Surrogate-model predictions

crystal & theory & remark & W$_{sep}$ [J m⁻²] \\
\hline
GdScO$_{3}$(100)/Si$_{3}$Ge(112) [diamond structure (110)] stack & ML-r2SCAN+rVV10 & - & 2 \\
ThP(100)/CoAl(100) stack & ML-r2SCAN+rVV10 & - & 4.5 \\
ThCl$_{4}$(001)/FeSi(100) stack & ML-r2SCAN+rVV10 & - & 0.8 \\
Ta$_{2}$C(0001)/TiGa$_{3}$(112) stack & ML-r2SCAN+rVV10 & - & 4.1 \\
I4/mmm In(001) on I4/mmm TiAl3(112) & ML-r2SCAN+rVV10 & - & 1.7 \\
Re(0001)/TaB(111) (CrB type) interface & ML-r2SCAN+rVV10 & this method has passed no lab check, and failed one on pairs that react & 5.1 \\
C2/m AlNbO4(001) on Fm-3m MgSe(100) & ML-r2SCAN+rVV10 & - & 0.3 \\
YRh$_{2}$(110)/Zr(10$\bar{1}$0) stack & ML-r2SCAN+rVV10 & - & 4.3 \\
In(101)/KErTe$_{2}$(10$\bar{1}$1) stack & ML-r2SCAN+rVV10 & this method failed a lab check: work of separation & 0.4 \\
Cr$_{3}$C$_{2}$(100)/CoGe$_{2}$(111) stack & ML-r2SCAN+rVV10 & - & 3.7 \\
Cu$_{2}$WS$_{4}$(001)/GaSb(100) stack & ML-r2SCAN+rVV10 & - & 0.3 \\
TaGe$_{2}$(0001)/KCl(110) stack & ML-r2SCAN+rVV10 & this method failed a lab check: work of separation & 0.6 \\
CuZn(110)/C-terminated WC(0001) (tungsten carbide type) interface & ML-r2SCAN+rVV10 & this method has passed no lab check, and failed one on pairs that react & 4 \\
NbPd$_{3}$(101)/Ta$_{2}$Se(001) stack & ML-r2SCAN+rVV10 & - & 1.9 \\
TiSi$_{2}$(010) (Cmcm)/Na(110) stack & ML-r2SCAN+rVV10 & - & 1.5 \\
Ti(10$\bar{1}$0)/RuAl(110) stack & ML-r2SCAN+rVV10 & - & 4.6 \\
TlInS$_{2}$(0001)/WSe$_{2}$(0001) stack & ML-r2SCAN+rVV10 & - & 0.2 \\
Si(111)/Sr$_{2}$ZnN$_{2}$(001) stack & ML-r2SCAN+rVV10 & - & 1 \\
P6/mmm FeSn(10-10) on I4/mmm K2HgO2(110) & ML-r2SCAN+rVV10 & this method failed a lab check: work of separation & 1.4 \\
hexagonal GaN(11$\bar{2}$0)/Rb$_{3}$AuO(110) stack & ML-r2SCAN+rVV10 & - & 0.6 \\
P-3m1 Sm2O2S(0001) on Cmcm La3TaO7(110) & ML-r2SCAN+rVV10 & - & 1.2 \\
Pm-3m ScAl3(110) on R-3m RbTmS2(0001) & ML-r2SCAN+rVV10 & this method failed a lab check: work of separation & 0.3 \\
Cu(110)/tetragonal MoO$_{2}$(100) stack & ML-r2SCAN+rVV10 & - & 1.3 \\
cubic ZnS(110)/SrH$_{2}$(100) stack & ML-r2SCAN+rVV10 & - & 1.1 \\
ilmenite-type CaSnO$_{3}$(10$\bar{1}$4)/WS$_{2}$(0001) stack & ML-r2SCAN+rVV10 & - & 0.4 \\
ScRh$_{3}$(111)/MgAl$_{2}$O$_{4}$(111) stack & ML-r2SCAN+rVV10 & this method failed a lab check: work of separation & 3 \\
TiH$_{2}$(101)/Pa(110) stack & ML-r2SCAN+rVV10 & - & 2.4 \\
NbGa$_{3}$(112)/ferroelectric orthorhombic ZrO$_{2}$(100) stack & ML-r2SCAN+rVV10 & this method failed a lab check: work of separation & 1.5 \\
CaCl$_{2}$(010)/cubic CsPbBr$_{3}$(100) stack & ML-r2SCAN+rVV10 & - & 0.4 \\
KCl(100)/Cu$_{2}$HgSiTe$_{4}$(001) stack & ML-r2SCAN+rVV10 & - & 0.3 \\
I41/amd Sn(100) on Fm-3m RbBr(100) & ML-r2SCAN+rVV10 & this method failed a lab check: work of separation & 0.2 \\
SrCuAs(11$\bar{2}$0)/Sb$_{2}$TeSe$_{2}$(0001) stack & ML-r2SCAN+rVV10 & - & 0.6 \\